compound; method; remark; threshold shift [V]
a-SiO2/a-HfO2 (oxide layer: 75% Ta + 25% W); ML-r2SCAN; "a learned potential made the glass; this method failed a lab check; the HfO2 is largely crystalline"; -0.226
a-SiO2/a-HfO2 (oxide layer: 75% Pm + 25% Lu); ML-r2SCAN; "a learned potential made the glass; this method failed a lab check; the HfO2 is largely crystalline"; -0.476
amorphous SiO2/HfO2 with an oxide layer of 75% Sc and 25% Ge; ML-r2SCAN; "a learned potential made the glass; this method failed a lab check; the HfO2 is largely crystalline"; -0.119
a-SiO2/a-HfO2 (oxide layer: 75% Po + 25% Li); ML-r2SCAN; "a learned potential made the glass; this method failed a lab check; the HfO2 is largely crystalline"; -0.943